Task: estimate the ML-r²SCAN with HSE06 band edges result for a phosphorus dopant on a silicon site (P_Si) in Pt₂SiSnTi₂ (Pm, #6) (remark: further charges may be stable).
Answer: transition level above valence band (+1/0) 1.34 eV

Task: estimate the ML-HSE06 result for Al on Ca's site in Ca3Al2Ga4O12 (Imma) (remark: further charges may be stable).
Answer: transition level above valence band (+1/0) 4.65 eV

Q: What does ML-DD-RSH-CAM give for a scandium dopant on a magnesium site (Sc_Mg) in ordered Mg₀.₇₅Hg₀.₂₅Se (P-43m, #215) (remark: further charges may be stable)?
A: The transition level above valence band (+1/0) is 2.94 eV.

Task: estimate the ML-DD-RSH-CAM result for an antimony vacancy defect (Vac_Sb) in AsOSbSr₄ (I4mm, #107) (remark: further charges may be stable).
Answer: transition level above valence band (+1/0) 1.96 eV